Estimates, from a fitted model

Each compound, then its ML-estimated band gap [eV]
Pr$_2$Pb$_4$Se$_6$O$_{21}$, 4.06
Sm$_{0.19}$Nd$_{0.81}$ScO$_3$, 5.46
MoP$_2$O$_8$, 2.67
Sr$_3$Tl$_2$Te$_4$, 1.96
FeAg3Sb3WO11, 2.13
Na$_6$Mg$_3$In$_2$Si$_6$O$_{21}$, 5.16
Tm(AuTe)$_3$, 0.20
SAu, 1.10
GdZnO$_3$, 4.09
Tl$_2$SiTe$_{2.96}$Se$_{0.04}$, 0.84
SbSF, 2.44
Pb0.9Sr0.1Se, 0.43
RbSmTe2, 2.21
Rb$_2$TeBr$_{5.64}$I$_{0.36}$, 1.93
Pb$_2$As$_{1.8}$P$_{0.2}$S$_5$, 1.91
EuLu$_3$S$_6$, 1.72
FeP1.2F2.8, 2.88
RbTb$_{0.95}$Er$_{0.05}$Se$_2$, 2.95
Al3Ga0.6In0.4O6, 6.22
Zr$_{0.8}$Re$_{0.2}$Br$_{2.87}$, 1.33
B21K8O36Rb, 5.89
ScAgIrS$_4$, 1.18
Al$_{0.12}$Ga$_{0.38}$In$_{0.45}$Te$_{0.05}$P, 1.94
TlEr$_{0.75}$Tm$_{0.25}$Te$_2$, 0.97